amorphous Ca28.2Ge7.9Ga7.9O55.9 by ML-r2SCAN (remark: a learned potential made the glass) → εs 12